A fitted model's guesses for possibly hypothetical materials (not calculations)

the calcium lanthanum scandium selenide Ca2LaScSe4 (Pm) was studied in ML-r2SCAN+rVV10, where its B/G ratio equals 1.67.

Within ML-r2SCAN, MnGa2TeS3 (P1) is found to have a B/G ratio of 1.85.

Within ML-r2SCAN, the Zr-Ti-Fe-Ca compound Zr3Ti3FeCa2 (P-62m) is found to have a B/G ratio of 2.29.

Within ML-r2SCAN, SrInSb2RhAu4 (C2/m) is found to have a B/G ratio of 4.06.

the hafnium rhodium copper silicide HfRhCuSi2 (I-4m2) was studied in ML-r2SCAN, where its B/G ratio equals 2.49.

Within ML-r2SCAN, the La-Cr-Mo compound LaCr4Mo5 (P4/mmm) is found to have a B/G ratio of 2.16.

YZrGa4 (Immm) was studied in ML-r2SCAN, where its B/G ratio equals 1.39.

Within ML-r2SCAN, the Ag-Zr-Al compound Ag3Zr2Al (P4/mmm) is found to have a B/G ratio of 2.77.

Within ML-r2SCAN+U, Mg2CoF6 (R3) is found to have a B/G ratio of 1.86.

Within ML-r2SCAN, Ti2NiPtGe2 (Pm) is found to have a B/G ratio of 2.02.

Within ML-r2SCAN, Cd7GeN2 (P4/mmm) is found to have a B/G ratio of 2.86.

the gallium magnesium nitride Ga2MgN (P6_3/mmc) was studied in ML-r2SCAN, where its B/G ratio equals 1.95.

Sr5Ca6B10PtO28 (C2/c) was studied in ML-r2SCAN, where its B/G ratio equals 2.06.

Within ML-r2SCAN, the lanthanum vanadium silicide LaVSi3 (P6_3/mmc) is found to have a B/G ratio of 1.27.

CsK2PtO2 (Pnnm) was studied in ML-r2SCAN+rVV10, where its B/G ratio equals 2.56.

the strontium rhodium tin arsenide Sr2Rh4Sn3As (P-4m2) was studied in ML-r2SCAN, where its B/G ratio equals 3.39.